Estimated by a model fitted to DFT

formula, symmetry, case, theory, remark, result
4H-SiC, P63mc, Au on C's site next to Ba on C's site, ML-HSE06, -, binding energy of the complex formed via Au_C(-1) + Ba_C(0) → Au_C–Ba_C(-1) 1.69 eV
monoclinic HfO2, -, first-neighbour pair formed by an interstitial Cr atom and the Ti_Hf substitutional defect, estimated HSE06, -, binding energy (positive if they attract) (Ti_Hf(0) + Cr_i(+2) → Ti_Hf–Cr_i(+2)) 0.54 eV
"hafnon, HfSiO4", -, Sn on the Hf sublattice and C at a site normally held by Hf side by side, surrogate HSE06, -, binding energy (positive if they attract) (Fermi level at the conduction band's bottom) -0.97 eV
molybdenite (MoS2), P63/mmc, hafnium in place of one molybdenum atom paired with nitrogen replacing a sulfur atom, surrogate HSE06, -, binding energy with the Fermi level at mid-gap -0.05 eV
C, Fd-3m, complex of substitutional P on the C site and an extra Be atom between lattice sites at nearest-neighbour separation, surrogate HSE06, -, fixed-charge binding energy for P_C(0) + Be_i(0) + 2 e⁻ → P_C–Be_i(-2) 1.06 eV
tungstenite (WS2), P63/mmc, Ni_i interstitial beside substitutional P on the W sublattice, ML-HSE06, -, fixed-charge binding energy (q = -1) 0.36 eV
zinc-blende InP, F-43m, empty In lattice site as a nearest neighbour of Cl substituting for P, ML-estimated HSE06, -, binding energy (positive if they attract) (Cl_P(+2) + v_In(-1) → Cl_P–v_In(+1)) 1.89 eV
cuprite Cu2O, -, F substituting for O next to Ti replacing a Cu atom, estimated HSE06, -, neutral binding energy 1.69 eV
monoclinic Ga2O3, -, complex of an indium atom occupying a gallium site and antimony at a gallium site, ML-predicted HSE06, -, association energy for In_Ga(0) + Sb_Ga(0) → In_Ga–Sb_Ga(0) 0.03 eV
GaN, P63mc, "interstitially diffusing W in charge state 0, wurtzite", ML-predicted r2SCAN, -, activation energy for migration 1.49 eV
Si2N2O, Cmc21, Y-on-Si substitution directly beside Be at a site normally held by Si, ML-HSE06, shallow levels aren't counted, -2/-3 charge-state transition energy above the VBM 3.39 eV
CuAu-I ordered InGaAs2, P-4m2, "substitutional Li on the In site and Be occupying one Ga site on neighbouring sites, an ordered alloy", ML-estimated HSE06, -, binding energy (Fermi level at the valence band's top) 0.2 eV
α-quartz SiO2, -, Y_Si substitutional defect in the first coordination shell of S occupying one O site, ML-predicted HSE06, -, binding energy of the neutral pair 2.06 eV
rutile GeO2, -, niobium atom occupying a germanium site paired with substitutional niobium on the germanium sublattice, estimated HSE06, -, binding energy for all-neutral constituents 0.09 eV
monoclinic ZrO2, P21/c, nearest-neighbor pair of a N atom at an interstitial site and a Mn atom occupying a Zr site, ML-HSE06, shallow levels aren't counted, (+1/0) level measured from the valence band maximum 2.14 eV
diamond-cubic Ge, -, Pd replacing a Ge atom beside Be substituting for Ge, ML-predicted HSE06, shallow levels aren't counted, 0/-1 thermodynamic level below the CBM 0.65 eV
rhombohedral LaAlO3, -, Ag on La's site next to Nb on La's site, ML-HSE06, shallow levels aren't counted, E(-2/-3) − E_VBM 5.21 eV
zinc-blende ZnSe, -, one Cd atom in place of a host Zn atom and an extra Se atom between lattice sites side by side, ML-estimated HSE06, shallow levels aren't counted, +2/+1 level relative to the VBM 0.15 eV
wurtzite AlN, P63mc, first-neighbour pair formed by the H_i defect and Mo at a site normally held by Al, ML-predicted HSE06, shallow levels aren't counted, distance of the -1/-2 level below the conduction band 0.35 eV
In2O3, Ia-3, "Ga atom at an interstitial site in the +3 charge state, bixbyite", ML-predicted r2SCAN, -, long-range migration barrier 1.05 eV
fluorite CaF₂, -, pair made of a Zr-on-Ca substitution and vanadium at an interstitial site, ML-DFT-HSE06, shallow levels aren't counted, ε(2+/3+) − Ev 5.87 eV
rhombohedral LiTaO3, -, Ca atom at an interstitial site with charge +2, ML-r2SCAN, -, migration energy 2 eV
Si, -, "I_int carrying total charge +1, diamond-cubic", estimated r2SCAN, -, migration enthalpy 1.72 eV
anatase TiO2, -, nearest-neighbour pair of the P_Ti substitutional defect and one Be atom in place of a host Ti atom, ML-HSE06, -, binding energy with pair and constituents neutral 2.9 eV
α-Al2O3, -, Ga_Al substitutional defect with W on the Al sublattice as its nearest neighbour, estimated HSE06, -, association energy for Ga_Al(-2) + W_Al(-2) → Ga_Al–W_Al(-4) -0.47 eV
"SiGe, ordered as zinc blende (the real alloy is random)", -, "H atom at an interstitial site beside an extra, interstitial C atom", ML-estimated HSE06, -, charge-neutral pair binding energy 1.99 eV
bulk 2H-WSe2, -, diffusing P interstitials carrying total charge 0, ML-r2SCAN, -, rate-limiting migration barrier 1.02 eV
ZB GaAs, -, La_Ga-O_As pair, surrogate HSE06, shallow levels aren't counted, thermodynamic charge transition level (+1/-1) from the valence band 0.89 eV
HfZrO4, Pc, "Ag occupying one Hf site in the first coordination shell of Be substituting for Zr, an ordered alloy", ML-estimated HSE06, -, pair binding energy (Ag_Hf(-2) + Be_Zr(-2) → Ag_Hf–Be_Zr(-4)) 0.08 eV
bixbyite Sc2O3, -, substitutional Y on the Sc sublattice paired with a H interstitial, ML-estimated HSE06, -, binding energy (positive if they attract) (Y_Sc(0) + H_i(-1) → Y_Sc–H_i(-1)) 0.2 eV